Within ML-r2SCAN meta-GGA, Sr7H6Br2F6 (space group Cmcm) is found to have a static k value of 8.
Within ML-r2SCAN meta-GGA, the (001) surface of Zn5SSe4 (space group I-4m2) is found to have a surface energy per unit area of 0.6 J/m^2.
YMo2N3(1 0 1) surface (space group P21/c) was studied in ML-DFT (PBEsol), where its surface energy per unit area equals 1.9 J/m^2.
Hf5Si3 on InAlP2(001) was studied in ML-r2SCAN meta-GGA, where its specific interface energy γ_i equals 0.1 J/m^2.
Within ML-r2SCAN+U, the neutral O vacancy (VO) in Mg2CoO4 (space group Fd-3m) (oxygen-rich environment) is found to have an E_form of 2.9 eV.
Within ML-r2SCAN+rVV10 with HSE06 band edges, a Re (0001)/scheelite-type LiYF4 (101) stack is found to have an n-type barrier height of 4.2 eV.
Within ML-r2SCAN+rVV10 with HSE06 band edges, the NiTe2/Bi2Te3 monolayer junction (remark: this method failed a lab check) is found to have an n-type barrier height of -0.4 eV.
Within ML-r2SCAN+rVV10, La(111) on Mo2N(001) (anti-anatase structure) (remark: this method failed a lab check) is found to have a work of separation (WoS) of 2.9 J/m^2.
the KMgF3 (100)/Bi2MoO6 (110) interface was studied in ML-r2SCAN+rVV10 (remark: this method failed a lab check), where its work of interfacial separation equals 0.6 J/m^2.
Within ML-r2SCAN+rVV10, an Os (0001)/rhombohedral perovskite-type LaAlO3 (10−14) stack (remark: this method failed a lab check) is found to have a work of separation (WoS) of 1.4 J/m^2.
Within ML-r2SCAN meta-GGA, Fe3Ir5Si (space group P4/mmm) is found to have an estimated E_g of 0.0 eV.
Within ML-HSE06 hybrid DFT, Ca2ZnSbN (space group P21/m) is found to have a high-frequency dielectric constant of 8.0.
Within ML-r2SCAN+rVV10, NaMg2LaTe4 (space group I-42m) is found to have a B_0 of 35 GPa.
Within ML-r2SCAN meta-GGA, LiMgAgH2F2 (space group I4/mmm) is found to have an electron effective mass m* of 0.5 m_0.
Within ML-r2SCAN+rVV10, Sr2ZnO2I2 (space group I4/mmm) is found to have an electron effective mass m* of 0.4 m_0.
Within ML-r2SCAN meta-GGA, BaNbS3 (space group P63/mmc) is found to have an intraband plasma frequency of 2.2 eV.